At the ML-r2SCAN+rVV10 level, amorphous Hf61Ba15Al13Mg11 oxynitride with 20% N (remark: a learned potential made the glass) shows a density of 7.59 g/cm³.

According to ML-r2SCAN+rVV10, Si0.53Ga0.4In0.07O1.77 glass (remark: a learned potential made the glass) has a density of 3.44 g/cm³.

At the ML-r2SCAN+rVV10 level, aluminum barium silicon lanthanum oxynitride glass (Ba/(Al+Ba+Si+La) = 0.29, Si/(Al+Ba+Si+La) = 0.26, La/(Al+Ba+Si+La) = 0.07, N/(N+O) = 0.22) (remark: a learned potential made the glass) shows a density of 4.13 g/cm³.

According to ML-r2SCAN+rVV10, Sc0.73Al0.16Ti0.11O1.55 glass (remark: a learned potential made the glass) has a density of 3.77 g/cm³.

At the ML-r2SCAN+rVV10 level, Ge0.38Te0.58Se0.04 glass (remark: a learned potential made the glass) shows a density of 5.38 g/cm³.

At the ML-r2SCAN+rVV10 level, Si0.59Ge0.25Ti0.1Ba0.06O1.94 glass (remark: a learned potential made the glass) shows a density of 2.92 g/cm³.

According to ML-r2SCAN, non-crystalline Co0.61B0.34C0.05 (remark: a learned potential made the glass) has a density of 7.77 g/cm³.

At the ML-r2SCAN+rVV10 level, Ba0.17Sb0.16Te0.59Se0.08 glass (remark: a learned potential made the glass) shows a density of 5.60 g/cm³.

At the ML-r2SCAN+rVV10 level, melt-quenched amorphous SnO₂-SiO₂-ZnO (molar ratio 54:26:20) (remark: a learned potential made the glass) shows a density of 5.27 g/cm³.

According to ML-r2SCAN+rVV10, Sn0.37Zn0.32Te0.31O1.68 glass (remark: a learned potential made the glass) has a density of 5.94 g/cm³.

According to ML-r2SCAN+rVV10, amorphous Hf85Al10Zr5 oxide (remark: a learned potential made the glass) has a density of 8.86 g/cm³.

At the ML-r2SCAN+rVV10 level, amorphous La54Si39Al7 oxide (remark: a learned potential made the glass) shows a density of 4.87 g/cm³.

According to ML-r2SCAN+rVV10, amorphous As34Ge28Si12Te26 (remark: a learned potential made the glass) has a density of 4.92 g/cm³.

According to ML-r2SCAN+rVV10, In0.68Mg0.23Si0.09O1.43 glass (remark: a learned potential made the glass) has a density of 5.83 g/cm³.

At the ML-r2SCAN+rVV10 level, Nb0.54Zr0.22Al0.13Lu0.11O2.15 glass (remark: a learned potential made the glass) shows a density of 5.07 g/cm³.

According to ML-r2SCAN+rVV10, amorphous Zr91Si9 oxide (remark: a learned potential made the glass) has a density of 5.25 g/cm³.